Predictions of a model fitted to DFT for real and hypothetical materials:

| compound | symmetry | theory | high-frequency dielectric constant ε∞ |
|---|---|---|---|
| MnNa₄SbAs | #71 | ML-HSE | 7.05 |